ML estimates for materials that may not exist (not simulated directly)

ML-r2SCAN shifted to the HSE06 gap with spin–orbit coupling run on BiK2Ra2Sb (P4mm) finished: optical birefringence (λ → ∞) = 0.080
ML-r2SCAN+rVV10 shifted to the HSE06 gap run on ClCr2IS2 (Pmm2) finished: optical birefringence (λ → ∞) = 0.67
ML-r2SCAN shifted to the HSE06 gap run on F4Zr (P21/c) finished: optical birefringence (λ → ∞) = 0.030
ML-r2SCAN+rVV10 shifted to the HSE06 gap run on C4H14N2O11S2U (C2/c) finished: optical birefringence (λ → ∞) = 0.061
ML-r2SCAN+rVV10 shifted to the HSE06 gap run on F2O6P2Sn (P-3) finished: optical birefringence (λ → ∞) = 0.046
ML-r2SCAN shifted to the HSE06 gap run on La2ZrBi2Mo2O14 (P-3m1) finished: optical birefringence (λ → ∞) = 0.059
ML-r2SCAN+rVV10 shifted to the HSE06 gap run on CrN4SZn4 (P63/mmc) finished: optical birefringence (λ → ∞) = 0.110
ML-r2SCAN+rVV10 shifted to the HSE06 gap run on C15H10BrClO3S (P-1) finished: optical birefringence (λ → ∞) = 0.31
ML-r2SCAN shifted to the HSE06 gap run on Bi2NbRu2Y (Pmn21) finished: optical birefringence (λ → ∞) = 0.127
ML-r2SCAN+U shifted to the HSE06 gap run on AlCrTaO6 (P42nm) finished: optical birefringence (λ → ∞) = 0.056
ML-r2SCAN+U shifted to the HSE06 gap run on Br4Gd3O4U (Amm2) finished: optical birefringence (λ → ∞) = 0.101
ML-r2SCAN+rVV10 shifted to the HSE06 gap run on F2H16Mo6O6SUZr2 (P-1) finished: optical birefringence (λ → ∞) = 0.154
ML-r2SCAN shifted to the HSE06 gap run on H3HoO3 (P63/m) finished: optical birefringence (λ → ∞) = 0.0217
ML-r2SCAN shifted to the HSE06 gap run on CrKP2S7 (C2) finished: optical birefringence (λ → ∞) = 0.180
ML-r2SCAN shifted to the HSE06 gap run on KO6Sn2Y (P-1) finished: optical birefringence (λ → ∞) = 0.051
ML-r2SCAN+U shifted to the HSE06 gap run on K3Cr(VO4)2 (C2/m) finished: optical birefringence (λ → ∞) = 0.056
ML-r2SCAN+rVV10 shifted to the HSE06 gap run on Ba3Se2Te (Immm) finished: optical birefringence (λ → ∞) = 0.0022
ML-r2SCAN shifted to the HSE06 gap run on RbMnAs2S7 (C2) finished: optical birefringence (λ → ∞) = 0.49
ML-r2SCAN shifted to the HSE06 gap run on Na2GeN2 (Ibam) finished: optical birefringence (λ → ∞) = 0.167
ML-r2SCAN shifted to the HSE06 gap run on C30H22N6 (P-1) finished: optical birefringence (λ → ∞) = 0.57
ML-r2SCAN shifted to the HSE06 gap with spin–orbit coupling run on HgO5Ti2 (P-1) finished: optical birefringence (λ → ∞) = 0.131
ML-r2SCAN+rVV10 shifted to the HSE06 gap run on C4H3BrO4 (P-1) finished: optical birefringence (λ → ∞) = 0.37
ML-r2SCAN+rVV10 shifted to the HSE06 gap run on AsHSe3 (R-3) finished: optical birefringence (λ → ∞) = 0.51
ML-r2SCAN shifted to the HSE06 gap with spin–orbit coupling run on AlGa2Sb3 (I-4m2) finished: optical birefringence (λ → ∞) = 0.0065
ML-r2SCAN shifted to the HSE06 gap run on AuOSY (P21) finished: optical birefringence (λ → ∞) = 0.131
ML-r2SCAN+rVV10 shifted to the HSE06 gap run on Cl6LiNaSn (P-31c) finished: optical birefringence (λ → ∞) = 0.0103
ML-r2SCAN+U shifted to the HSE06 gap run on Co2F9NaRa2 (R3m) finished: optical birefringence (λ → ∞) = 0.0046
ML-r2SCAN shifted to the HSE06 gap run on F4PdSr (I4/mcm) finished: optical birefringence (λ → ∞) = 0.044
ML-r2SCAN+rVV10 shifted to the HSE06 gap run on Al6As3Sb2Te9 (P212121) finished: optical birefringence (λ → ∞) = 0.133
ML-r2SCAN shifted to the HSE06 gap run on K3La3S8Zr (R-3m) finished: optical birefringence (λ → ∞) = 0.163
ML-r2SCAN+U shifted to the HSE06 gap run on FeO9PSb2 (Pca21) finished: optical birefringence (λ → ∞) = 0.028
ML-r2SCAN+rVV10 shifted to the HSE06 gap run on AgCl8RbY2 (Cmmm) finished: optical birefringence (λ → ∞) = 0.061